Estimated by a model fitted to DFT

Sr(001) in contact with Li₂O(111) (antifluorite structure) by estimated r²SCAN+rVV10 (remark: this method failed a lab check: a work of adhesion's change between two substrates) -> interface separation energy 0.27 J/m2